{"compound": "amorphous 71SiO2·20.6Y2O3·5.8Sc2O3·2.6Al2O3", "method": "ML-r²SCAN", "remark": "a learned potential made the glass", "energy of formation [eV per atom]": -3.3}
{"compound": "Ta3SeI7 (2L)", "method": "ML-r²SCAN+rVV10", "remark": "this method failed a lab check", "ideal work of separation [J/m^2]": 0.26}
{"compound": "Bi2Ga2Y5", "space_group": "Cmce, orthorhombic", "method": "ML-GGA-PBEsol", "estimated energy gap [eV]": 0.0}
{"compound": "amorphous 40.8La2O3·46.5SiO2·12.7HfO2", "method": "ML-r²SCAN", "remark": "a learned potential made the glass", "low-frequency dielectric constant": 17}
{"compound": "CuIr4Y5", "space_group": "P4/mmm, tetragonal", "method": "ML-r²SCAN", "estimated energy gap [eV]": 0.0}
{"compound": "Tl4Ti4Li8KCs3O16", "space_group": "P1, triclinic", "method": "ML-r²SCAN+rVV10", "hole eff. mass [mₑ]": 4}
{"compound": "a-Si0.54Ge0.46O0.959N0.694", "method": "ML-r²SCAN", "remark": "a learned potential made the glass", "low-frequency dielectric constant": 7.1}
{"compound": "TiZrPb2O6", "space_group": "I4mm, tetragonal", "system": "Pb interstitial migration, ion charge: 2, path: the easiest", "method": "ML-r²SCAN on a learned potential's paths", "migration energy barrier [eV]": 0.0}
{"compound": "Ti7Ta7P18(11-20) surface", "space_group": "P3m1, trigonal", "method": "ML-r²SCAN", "workfunction [eV]": 4.5}
{"compound": "HgAg4Ge2S7", "space_group": "Cc, monoclinic", "system": "Al on the Ge site", "method": "ML-HSE", "remark": "further charges may be stable", "acceptor level (0/−) above Ev [eV]": 0.1}
{"compound": "interface of AlAsP (P content 68.75%) with Al0.875Ga0.125As0.0625P0.9375, strained to GaP (001)", "method": "ML-HSE06 with spin–orbit coupling", "remark": "this method failed a lab check", "CBO (Al0.875Ga0.125As0.0625P0.9375 relative to AlAs0.3125P0.6875) [eV]": 0.1}
{"compound": "Hg2TiS4", "space_group": "Pnma", "system": "(001) surface", "method": "ML-r²SCAN+rVV10", "surface energy σ [J/m^2]": 0.3}